Neural-network predictions for known or invented materials (not calculations):

| Compound | Symmetry | Theory | Volume magnetization μ0M [T] |
|---|---|---|---|
| TiMnC₄Ge₂ | R3̄m | ML-DFT (r2SCAN) | 0.00 |
| NbReFe₆ | P4/mmm | ML-DFT (r2SCAN) | 1.56 |